Output of a DFT surrogate for possibly hypothetical materials:

Compound  Space group  System  Theory  Remark  Result
HgBeSe₂  Pna2₁  Se interstitial, in the growth regime where the defect forms most readily  ML-r2SCAN with HSE06 band edges  further charges may be stable  formation energy with Fermi level at valence band top (charge +2) 1.11 eV
BaMgGeSe₄  P2₁/m  -  ML-HSE06  -  predicted band gap with spin-orbit coupling 2.03 eV
C₁₈H₁₈Cl₂V₂O₂  P1̄  -  ML-r2SCAN+rVV10  -  volume 10.03 Å³/atom
La₇Al₄B₃₆  I4/mmm  -  ML-r²SCAN  -  reflectance (650 nm) 29.8 %
Y3Ru2Pt  P4/mmm  -  ML-r²SCAN  -  hydrostatic bulk modulus 122 GPa
Sr₂CrPtO₆  P2₁/c  T = 300 K  ML-r²SCAN  -  frequency below which heat is carried (90%) 190 cm-1
GeOCl₂  Immm  -  ML-r2SCAN+rVV10 and HSE06  -  total infrared intensity 1957 km/mol
SrVO₂(AsO₄)  Pc  -  ML-r²SCAN  -  ionic permittivity 8.3
CaCrTaO6  P-31c  -  ML-r2SCAN+U shifted to the HSE06 gap  -  efficiency of an ideal solar cell 0.5 μm thick by direct absorption 21.1 %
NaTlBrCl2  P-1  -  ML-r2SCAN+rVV10  -  distance to the next valence band 0.310 eV
YGe3F15  C2/c  -  ML-r²SCAN  -  transverse sound speed 2.52 km/s
Rb2Li2Sc2C5N10  C2/c  -  ML-r2SCAN with spin–orbit coupling  -  valence spin splitting 0.00 meV